Calculated results with some random noise added

| Formula | Space group | Case | Method | Remark | Result |
|---|---|---|---|---|---|
| ordered ferroelectric Hf0.5Zr0.5O2 | - | migration of the Au interstitial, +3 charge state | approximate hybrid DFT (HSE06) | r2SCAN's barrier changed by +0.33 eV from the smaller supercell to the larger, so it may not be converged in the cell's size | migration energy barrier along the [1 0 0] direction 2.03 eV |
| m-hafnium dioxide | - | Ca_Hf–Mg_Hf center | approximate hybrid DFT (HSE06) | Ca_Hf–Mg_Hf(-4) may not be converged | Eb ((Ca_Hf-Mg_Hf)^4- formed from Ca_Hf^2- + Mg_Hf^2-, positive if bound) -0.64 eV |
| corundum aluminium oxide | - | O-vacancy-assisted migration of O-site F, +1 charge state | approximate hybrid DFT (HSE06) | At the highest saddle the closed shell isn't the lowest electronic state | migration barrier for 3D percolation 5.07 eV |
| 3C-carborundum | F-43m, cubic | Va_C–Va_C center | approximate hybrid DFT (HSE06) | - | Eb (EF at the VBM, positive if bound) -1.42 eV |
| wurtzite aluminium nitride | - | Hf_Al–Va_Al center | approximate hybrid DFT (HSE06) | v_Al can rearrange into a lower defect | Eb ((Hf_Al-Va_Al)^1+ formed from Hf_Al^1+ + Va_Al^0, positive if bound) 0.71 eV |